Machine-learning estimates, not calculations

Calculations on P on Hf's site next to Zr on Hf's site in monoclinic HfO2 with surrogate HSE06 yield a binding energy for E_F pinned at the conduction band's bottom of 0.02 eV. With ML-estimated r2SCAN, we obtain for F_int [+1] in θ-Al2O3 a migration energy of 1.33 eV. Calculations on the P_N substitutional defect as a nearest neighbour of substitutional Hf on the Si site in β-Si3N4 (space group P63/m) with surrogate HSE06 (remark: shallow levels aren't counted) yield a transition level for +1/0 relative to the VBM of 1.24 eV. Calculations on Ga substituting for C immediately neighbouring the F-on-Si substitution in 4H-SiC with ML-estimated HSE06 yield a binding energy with the Fermi level at the valence band's top of 2.03 eV. With ML-HSE06, we obtain for As on Mg's site next to Ga on Mg's site in rock-salt MgO (remark: shallow levels aren't counted) a thermodynamic +2/0 level above the valence band of 4.41 eV. With ML-estimated HSE06, we obtain for the Mn_Ga-P_O pair in β-Ga2O3 a binding energy with pair and constituents neutral of 0.65 eV. Calculations on a Mn interstitial beside substitutional Ta on the La sublattice in hexagonal La2O3 with ML-HSE06 yield a binding energy (positive if they attract) (between neutral defects) of 1.22 eV. Calculations on Ta_int in charge state +1 in BeO (wurtzite) with ML-r2SCAN yield a rate-limiting migration barrier of 1.84 eV. With surrogate HSE06, we obtain for the Cl_Si-Pt_Si complex in Si-I a Fermi-level-dependent binding energy at the valence band's top of 1.08 eV. Calculations on the Sr_B-Na_i pair in h-BN with surrogate HSE06 yield a binding energy (positive if they attract) (Sr_B(-1) + Na_i(0) → Sr_B–Na_i(-1)) of 2.81 eV. With ML-predicted r2SCAN, we obtain for Ru_N with a neighbouring V_N in TiN (rock-salt) a migration enthalpy of 4.37 eV. Calculations on a complex of a Hf_Mo substitution and an extra, interstitial Cu atom in 2H-MoS2 (space group P63/mmc) with ML-predicted HSE06 yield a fixed-charge binding energy (q = 0) of 0.71 eV.